Values estimated by a neural network for materials that may not exist:

ML-r2SCAN run on lithium in copper at 900 K finished: Gibbs energy of GB segregation = -0.23 eV
ML-r2SCAN run on Mn in Cu at 850 K finished: Gibbs energy of GB segregation = -0.23 eV
ML-r2SCAN run on barium in copper at 450 K finished: Gibbs energy of GB segregation = -2.33 eV
ML-r2SCAN run on lithium in gold at 400 K finished: Gibbs energy of GB segregation = -0.09 eV
ML-r2SCAN run on platinum in aluminum at 700 K finished: Gibbs energy of GB segregation = -0.56 eV
ML-r2SCAN run on Pd in Ti at 800 K finished: Gibbs energy of GB segregation = -0.32 eV
ML-r2SCAN run on Zn in Ir at 800 K finished: Gibbs energy of GB segregation = -0.30 eV
ML-r2SCAN run on scandium in rhodium at 550 K finished: Gibbs energy of GB segregation = -0.48 eV
ML-r2SCAN run on manganese in aluminum at 450 K finished: Gibbs energy of GB segregation = -0.10 eV
ML-r2SCAN run on rhodium in molybdenum at 600 K finished: Gibbs energy of GB segregation = -1.25 eV
ML-r2SCAN run on Ga-doped hcp-Co at 600 K finished: Gibbs energy of GB segregation = -0.17 eV
ML-r2SCAN run on fluorine in platinum at 500 K finished: Gibbs energy of GB segregation = -0.66 eV
ML-r2SCAN run on Te in Al at 850 K finished: Gibbs energy of GB segregation = -1.07 eV
ML-r2SCAN run on Zr-doped hcp-Co at 700 K finished: Gibbs energy of GB segregation = -0.89 eV
ML-r2SCAN run on barium in platinum at 500 K finished: Gibbs energy of GB segregation = -1.99 eV
ML-r2SCAN run on zinc in molybdenum at 900 K finished: Gibbs energy of GB segregation = -0.54 eV
ML-r2SCAN run on lead in palladium at 600 K finished: Gibbs energy of GB segregation = -0.34 eV
ML-r2SCAN run on oxygen in nickel at 450 K finished: Gibbs energy of GB segregation = -1.33 eV
ML-r2SCAN run on gallium in cobalt at 450 K finished: Gibbs energy of GB segregation = -0.20 eV
ML-r2SCAN run on lithium in gold at 700 K finished: Gibbs energy of GB segregation = -0.08 eV
ML-r2SCAN run on magnesium in silver at 450 K finished: Gibbs energy of GB segregation = -0.15 eV
ML-r2SCAN run on arsenic in tantalum at 900 K finished: Gibbs energy of GB segregation = -1.42 eV
ML-r2SCAN run on tin in copper at 450 K finished: Gibbs energy of GB segregation = -0.63 eV
ML-r2SCAN run on H in Ag at 750 K finished: Gibbs energy of GB segregation = 0.01 eV
ML-r2SCAN run on beryllium in tungsten at 500 K finished: Gibbs energy of GB segregation = -1.86 eV
ML-r2SCAN run on thallium in titanium at 900 K finished: Gibbs energy of GB segregation = -0.33 eV
ML-r2SCAN run on boron in titanium at 550 K finished: Gibbs energy of GB segregation = -0.40 eV
ML-r2SCAN run on sulfur in tantalum at 600 K finished: Gibbs energy of GB segregation = -2.33 eV
ML-r2SCAN run on iodine in tantalum at 550 K finished: Gibbs energy of GB segregation = -1.25 eV
ML-r2SCAN run on molybdenum in nickel at 650 K finished: Gibbs energy of GB segregation = -0.28 eV
ML-r2SCAN run on potassium in tantalum at 450 K finished: Gibbs energy of GB segregation = -1.79 eV